At the ML-r2SCAN+rVV10 level, an orthorhombic SrAu2GeSe4(001) slab [I222] (from the bulk band edges) shows an ionization energy of 5.18 eV.